ML estimates.

When a crystalline Hf3TaN4 gate on a-Al2O3, with 2 O/nm² at the interface is calculated with ML-r2SCAN (remark: a learned potential made the glass; this method failed a lab check), the effective work function is 4.51 eV. We ran ML-r2SCAN on a NbPt gate on a-Al2O3, with 4.5 O/nm² at the interface (remark: a learned potential made the glass; this method failed a lab check) and found that its effective work function is 4.82 eV. We ran ML-r2SCAN on an Al3Sb gate on a-ZrO2, with 2 O/nm² at the interface (remark: a learned potential made the glass; this method failed a lab check) and found that its effective work function is 3.59 eV. When an AuBe gate on a-ZrO2 is calculated with ML-r2SCAN (remark: a learned potential made the glass; this method failed a lab check), the effective work function is 3.91 eV.